Task: estimate the ML-r²SCANh result for triclinic TlAg$_{15}$Ga$_{16}$Se$_{24}$S$_{8}$ (space group P1, No. 1).
Answer: predicted E$_{gap}$ with SO coupling 1.65 eV